Machine-learning estimates, not calculations

Diffusion of interstitial gold in tetragonal ZrO2 (P4_2/nmc) (tetragonal, singly negative) was studied in ML-predicted hybrid DFT (HSE06), where its migration barrier equals 1.35 eV. Within ML-estimated DFT (r2SCAN), Mn migration by the interstitial mechanism in C (Fd-3m) (diamond-cubic, charge +2) is found to have a migration barrier of 2.03 eV.